## TlLiMnS2 [I-4m2]
ML-DFT (r2SCAN) results
effective hole mass: 1.49 m₀

## Rb2LiBiF6 [I4/m]
ML-DFT (r2SCAN) results
effective hole mass: 3.6 m₀

## Ge32H30S2 [P-1]
ML-r2SCAN+rVV10 results
effective hole mass: 0.91 m₀

## Ca11(CN2)2N6 [P4_2/mnm]
ML-DFT (r2SCAN) results
effective hole mass: 4.1 m₀

## Y3Sc2AlAg6O12 [P-1]
ML-DFT (r2SCAN) results
effective hole mass: 2.35 m₀

## CsTlBaSe3 [Cmcm]
ML-r2SCAN+rVV10 results
effective hole mass: 1.41 m₀

## potassium hexabromopalladate [R-3]
ML-r2SCAN+rVV10 results
effective hole mass: 2.09 m₀

## Sr6InSiTe2P2 [P3]
ML-r2SCAN+rVV10 results
effective hole mass: 2.22 m₀